{"formula": "a-HfO2–GaSi3 interface", "xc": "ML-r2SCAN", "remark": "a learned potential made the glass", "rigid work of separation [J/m^2]": 1.87}
{"formula": "V5MnZnO12", "sg": "P1", "xc": "ML-r2SCAN+U", "me* [m₀]": 5.5}
{"formula": "RbTa2Te6", "sg": "P42/mnm", "xc": "ML-PBEsol+U", "static dielectric constant ε0": 20.9}
{"formula": "Y2ZnIrO6", "sg": "P21/c", "case": "Al on Zn's site, in the growth that favours it most", "xc": "ML-r2SCAN with HSE06 band edges", "remark": "further charges may be stable", "defect formation energy E^f for a mid-gap Fermi level [eV]": 0.40}
{"formula": "GdCuWO6", "sg": "I41/acd", "xc": "ML-r2SCAN and HSE06", "electronic part of the relative permittivity (εel)": 5.08}
{"formula": "Ba2CaWO6(101) deposited on Sr3GaN3(0001)", "xc": "ML-r2SCAN+rVV10", "remark": "this method failed a lab check", "separation work [J/m^2]": 1.27}
{"formula": "Bi2SnO4", "sg": "Pnma", "xc": "ML-HSE06", "predicted bandgap energy [eV]": 1.80}
{"formula": "PtMg2O4", "sg": "P4_122", "xc": "ML-r2SCAN+rVV10", "modulus of elasticity in shear [GPa]": 66}
{"formula": "TaFe2Ca2N5", "sg": "P2_1", "case": "(110) slab", "xc": "ML-r2SCAN", "surface energy σ [J/m^2]": 1.33}
{"formula": "Sn3Ti5C", "sg": "P6_3/mcm", "case": "(10-10) slab", "xc": "ML-r2SCAN", "workfunction [eV]": 4.49}
{"formula": "I-4 ZnAl2Te4(100) on Fd-3m CoAl2O4(100), fit 2", "xc": "ML-r2SCAN+rVV10 with HSE06 band edges", "valence-band edge of ZnAl2Te4 above that of CoAl2O4 [eV]": 2.20}
{"formula": "Na2Ho2B2WO10", "sg": "P21/c", "case": "Na migration by the interstitial mechanism, charge: 1, path: the easiest", "xc": "ML-r2SCAN on a learned potential's paths", "migration energy barrier [eV]": 0.20}